Estimates from a network trained on simulations for materials that may not exist (not calculations).

[ML-DFT-r2SCAN] PdZn2Al (P63/mmc, No. 194): reflectance (λ = 450 nm) = 56 %
[ML-r2SCAN+rVV10 with HSE06 band edges] Ba3Nb2O8(01-15)/GST(0001) junction: conduction band discontinuity ΔE_c (positive if higher in Ba3Nb2O8) = 3.0 eV